| formula | symmetry | system | functional | remark | result |
|---|---|---|---|---|---|
| monoclinic GaSbTe₂ (11-2) surface | P2₁/c, No. 14 | - | ML-DFT (r2SCAN) | - | ionization potential 4.98 eV |
| cubic HRb₃Te | Pm-3m, No. 221 | - | ML-r²SCAN+rVV10 | - | hole mass 1.43 m_e |
| monolayer Bi2Se3 on Zn(10-10) | - | - | ML-r²SCAN+rVV10 | - | unrelaxed work of separation 0.42 J/m² |
| MoS₂ monolayer/a-Sc₀.₉Al₀.₁O₁.₅ interface | - | - | ML-r²SCAN with hybrid band edges | a learned potential made the glass; this method failed a lab check | electron barrier 2.81 eV |
| orthorhombic Bi₅In₃P₂Si₁₀ | Pnma, No. 62 | - | ML-r²SCAN+rVV10 | - | formation energy 0.02 eV/atom |
| orthorhombic F₇PdScZn (102) surface | Pmmm, No. 47 | - | ML-DFT (r2SCAN) | - | surface energy 0.57 J/m2 |
| BaCa2Zn2Ge2 | R-3m | - | ML-r²SCAN+rVV10 | - | formation energy -0.53 eV/atom |
| triclinic C₃₀H₂₂Mn₂Si₄O₁₀ | P-1, No. 2 | - | ML-r²SCAN+rVV10 | - | formation energy -0.39 eV/atom |
| Pr2Pd4P3 | I-4m2 | (1110) surface | ML-DFT (r2SCAN) | - | surface energy 1.17 J/m2 |
| WSe₂ monolayer on a TiSe₂ electrode | - | - | ML-r²SCAN+rVV10 with HSE06 band edges | this method failed a lab check | electron barrier 1.80 eV |
| CsKB2AtCl11 | R-3 | - | ML-r²SCAN+rVV10 | - | electron effective mass 8.8 m_e |
| trigonal Au₄BaC₄Ca | P-3m1, No. 164 | - | ML-DFT (r2SCAN) | - | shear modulus 34.1 GPa |